Machine-learning estimates, not calculations

Crystal & Space group & System & Theory & Remark & Result \\
\hline
beta-Si3N4 & P63/m & nearest-neighbour configuration of substitutional Ga on the N site and a vacancy left by a missing N atom & ML-predicted HSE06 & shallow levels aren't counted & depth of the -2/-3 level below the CBM 0.58 eV \\
cubic BN & - & Se on N's site next to Ti on B's site & ML-predicted HSE06 & - & binding energy for Se_N(+1) + Ti_B(0) → Se_N–Ti_B(+1) 0.35 eV \\
wurtzite GaN & - & Cu on Ga's site next to interstitial Li & surrogate HSE06 & shallow levels aren't counted & thermodynamic 0/-1 level above the valence band 1.06 eV \\
orthorhombic Si2N2O & - & Mg_Si-Cu_i pair & ML-predicted HSE06 & - & fixed-charge binding energy for Mg_Si(-2) + Cu_i(+1) → Mg_Si–Cu_i(-1) 2.22 eV \\
Ga2O3 & C2/m & 0 state of O-site Te with an adjacent O vacancy, β-phase & ML-predicted r2SCAN & - & rate-limiting migration barrier 3.67 eV \\
crystalline InGaZnO4, with Ga and Zn ordered in rows & - & nearest-neighbour configuration of Nb substituting for Ga and the Te-on-O substitution & estimated HSE06 & - & energy released by the reaction Nb_Ga(+2) + Te_O(+2) → Nb_Ga–Te_O(+4) -0.9 eV \\
hexagonal La2O3 & - & N_O-Na_i pair & ML-predicted HSE06 & - & binding energy for E_F pinned at the conduction band's bottom 0.14 eV \\
ZrO2 & P42/nmc & interstitial S diffusion, tetragonal, charge -2 & estimated r2SCAN & - & rate-limiting migration barrier 1.24 eV \\
Cu2O & - & C(i) [+4], cuprite & surrogate r2SCAN & - & energy barrier for diffusion (excluding formation) 1.16 eV \\
baddeleyite-type HfO2 & - & Mo_Hf substitution paired with a Li_i interstitial & surrogate HSE06 & - & binding energy, neutral complex from neutral partners 1.37 eV \\
bulk 2H-MoS2 & - & O on S's site next to Se on S's site & ML-estimated HSE06 & - & binding energy evaluated at the conduction band's bottom 0.01 eV \\
zinc-blende GaAs & - & H at an interstitial site next to one Cu atom in an interstitial position & ML-estimated HSE06 & - & binding energy when E_F lies at the conduction band's bottom 0.96 eV \\